At the ML model of the study of adsorption in HSE06+D4 (starting from r²SCAN's structures) level, a monoclinic SrCdGa(111) slab (C2/m, No. 12) shows an OH adsorption energy (HSE06+D4) of -1.5 eV.
According to ML-r²SCAN, quasi-harmonic to first order, orthorhombic Zr5Ta15V3Ga3 (Cmmm, No. 65) has an average linear CTE at 300 K (r2SCAN) of 7 ppm/K.
At the ML-r2SCAN level, the (001) surface of MgAu2In (Pmma) shows a specific surface energy of 0.6 J/m².
At the ML-r²SCAN+rVV10 level, amorphous Sb55Ga11Se34 (remark: a learned potential made the glass) shows a formation energy of -0.1 eV/atom.
At the ML-r²SCAN with HSE06's shift level, In0.54Ge0.35Si0.11O1.73 glass (remark: a learned potential made the glass; this method failed a lab check) shows an estimated E_Tauc of 2.9 eV.
According to ML-LDA, the (110) surface of Tm3YBi4 (Pm-3m) has an E_vac − E_F of 4.0 eV.
At the ML-r²SCAN+rVV10 level, BL FeI2 (remark: this method failed a lab check) shows a separation work of 0.22 J/m².
At the ML-r2SCAN level, monoclinic RbAg2F7 (C2/c, No. 15) shows a hole effective mass m_h* of 8 m₀.
At the ML-r²SCAN+rVV10 level, single-layer WS2 in contact with TiSe2 shows an unrelaxed interfacial cleavage energy of 0.3 J/m².
According to ML-HSE06 with spin–orbit coupling, Si0.4375Ge0.4375Sn0.125/GaAs0.75Sb0.25 on InP(001) (remark: this method failed a lab check) has an electron barrier from the first layer into the second layer of 0.1 eV.
At the ML-r2SCAN level, the (010) surface of ErIrSn2 (Cmcm) shows an E_vac − E_F of 3.8 eV.
At the ML-HSE06 level, cubic Fr6Cs2LiLu2FeF18 (Fm-3m, No. 225) shows an estimated energy band gap of 5.0 eV.
According to ML-HSE06 with spin–orbit coupling, GaAs/In0.1875Al0.8125P on AlAs(001) (remark: this method failed a lab check) has an electron barrier from the first layer into the second layer of -0.1 eV.
According to ML-r2SCAN, Ba3Ga16Fe7SiIr2 (P4/mmm) has an estimated energy band gap of 0.0 eV.
According to ML-r²SCAN with HSE06's shift, Hf0.68Mg0.32O1.68 glass (remark: a learned potential made the glass; this method failed a lab check) has an estimated E_Tauc of 5.6 eV.
According to an ML model of a dielectric-dependent hybrid with spin–orbit coupling, the SrxPb1−xHfO3 (x = 0.5)/SrHfxTi1−xO3 (x = 0.5) heterojunction, strained to K0.5Ag0.5NbO3 (001) (remark: this method failed a lab check) has a hole barrier from the first layer into the second layer of 1.0 eV.